Predictions of a model fitted to DFT for known or invented materials

At the ML-DFT-r2SCAN level, the (100) surface plane of tetragonal dinickel germanide (Ni2Ge) in I4/mmm, no. 139 shows a surface energy of 1.47 J m⁻².